ML-r²SCAN+rVV10 with HSE06 band edges gives the point defect H_{i} in MgHgCd2S4 (I-42m, no. 121) (growth conditions most conducive to defect formation) (remark: further charges may be stable) a formation energy with Fermi level in mid gap of 1.0 eV.
ML-r²SCAN with HSE06 band edges predicts that Cl on O's site in ZnWO4 (P2/c) (in the growth that favours it most) (remark: further charges may be stable) has a formation energy with Fermi level in mid gap of 0.9 eV.
ML-r²SCAN with HSE06 band edges predicts that In on Sc's site in Ca3Sc2Si3O12 (Ia-3d) (in the growth that favours it most) (remark: further charges may be stable) has a formation energy with Fermi level in mid gap of 0.0 eV.
ML-r²SCAN+rVV10 with HSE06 band edges gives O on Te's site in Te (R-3) (in the growth that favours it most) (remark: further charges may be stable) a formation energy with Fermi level in mid gap of 1.3 eV.
ML-r²SCAN with HSE06 band edges predicts that the point defect Cs_{i} in Cs2TeO2(P2O7) (Pmmn, no. 59) (growth conditions most conducive to defect formation) (remark: further charges may be stable) has a formation energy with Fermi level in mid gap of 1.7 eV.
ML-r²SCAN with HSE06 band edges gives the point defect Sm_{Sr} in SrTi4O9 (Pmmn, no. 59) (growth conditions most conducive to defect formation) (remark: further charges may be stable) a formation energy with Fermi level in mid gap of -0.8 eV.
ML-r²SCAN with HSE06 band edges gives the point defect Be_{B} in Mg3BN3 (P4/mmm, no. 123) (growth conditions most conducive to defect formation) (remark: further charges may be stable) a formation energy with Fermi level in mid gap of 0.3 eV.
ML-r²SCAN with HSE06 band edges gives O vacancy in NaCu8Ge7O23 (Pm) (in the growth that favours it most) (remark: further charges may be stable) a formation energy with Fermi level in mid gap of 0.9 eV.
an ML model of the study of a defect (r²SCAN, against HSE06's band edges) predicts that the point defect Ge_{Sc} in ScNbO4 (P2/c, no. 13) (remark: further charges may be stable) has a defect's formation energy in mid-gap, under the growth that favours it of -0.6 eV.
ML-r²SCAN with HSE06 band edges predicts that O vacancy in Sb25VO40 (C2) (in the growth that favours it most) (remark: further charges may be stable) has a formation energy with Fermi level in mid gap of 0.7 eV.
ML-r²SCAN+rVV10 with HSE06 band edges gives the point defect S_{Zn} in Mg2Zn3SeS4 (Cm, no. 8) (growth conditions most conducive to defect formation) (remark: further charges may be stable) a formation energy with Fermi level in mid gap of 2.4 eV.
ML-r²SCAN with HSE06 band edges predicts that the point defect Sn_{Bi} in Y2BiGaO7 (Imma, no. 74) (growth conditions most conducive to defect formation) (remark: further charges may be stable) has a formation energy with Fermi level in mid gap of 0.7 eV.
ML-r²SCAN+rVV10 with HSE06 band edges predicts that the point defect V_{Na} in Na2Y2PaS6 (C2/m, no. 12) (growth conditions most conducive to defect formation) (remark: further charges may be stable) has a formation energy with Fermi level in mid gap of 0.3 eV.
ML-r²SCAN with HSE06 band edges predicts that the point defect N_{O} in GeSiO4 (P3121, no. 152) (growth conditions most conducive to defect formation) (remark: further charges may be stable) has a formation energy with Fermi level in mid gap of 3.2 eV.
ML-r²SCAN with HSE06 band edges gives the point defect Mg_{Y} in YCuSe2 (C2/m, no. 12) (growth conditions most conducive to defect formation) (remark: further charges may be stable) a formation energy with Fermi level in mid gap of 0.1 eV.
ML-r²SCAN with HSE06 band edges gives the point defect W_{Mg} in Mg2GeSe4 (Pnma, no. 62) (growth conditions most conducive to defect formation) (remark: further charges may be stable) a formation energy with Fermi level in mid gap of 2.0 eV.
ML-r²SCAN+rVV10 with HSE06 band edges gives N on S's site in HfS3 (P21/m) (in the growth that favours it most) (remark: further charges may be stable) a formation energy with Fermi level in mid gap of 2.6 eV.
ML-r²SCAN with HSE06 band edges gives the point defect Al_{Ge} in Dy3CuGeSe7 (P63, no. 173) (growth conditions most conducive to defect formation) (remark: further charges may be stable) a formation energy with Fermi level in mid gap of 0.0 eV.
an ML model of the study of a defect (r²SCAN+rVV10, against HSE06's band edges) gives the point defect Ge_{i} in Li8Gd2GeS9 (P61, no. 169) (remark: further charges may be stable) a defect's formation energy in mid-gap, under the growth that favours it of 2.2 eV.
ML-r²SCAN with HSE06 band edges gives the point defect V_{P} in HgMgPF (P4/nmm, no. 129) (growth conditions most conducive to defect formation) (remark: further charges may be stable) a formation energy with Fermi level in mid gap of 1.4 eV.
ML-r²SCAN with HSE06 band edges gives the point defect Zr_{Sr} in Sr4Zr3PtO12 (P-1, no. 2) (growth conditions most conducive to defect formation) (remark: further charges may be stable) a formation energy with Fermi level in mid gap of 2.7 eV.
ML-r²SCAN+rVV10 with HSE06 band edges predicts that the point defect N_{Se} in Sr2Ge2Se5 (P21/c, no. 14) (growth conditions most conducive to defect formation) (remark: further charges may be stable) has a formation energy with Fermi level in mid gap of 2.3 eV.
ML-r²SCAN+rVV10 with HSE06 band edges gives the point defect V_{S} in AcS3 (P21/c, no. 14) (growth conditions most conducive to defect formation) (remark: further charges may be stable) a formation energy with Fermi level in mid gap of 0.4 eV.
ML-r²SCAN+rVV10 with HSE06 band edges gives the point defect Pb_{Bi} in Bi4Se3S3 (Pmc21, no. 26) (growth conditions most conducive to defect formation) (remark: further charges may be stable) a formation energy with Fermi level in mid gap of 0.3 eV.